Approximate values from a learned model for possibly hypothetical materials (not calculations)

Q: What does ML-r²SCAN give for ErNi2ScO5 (010) [Cmc2_1] (from the bulk band edges) (remark: 4f levels left out)?
A: The ionisation energy is 6.18 eV.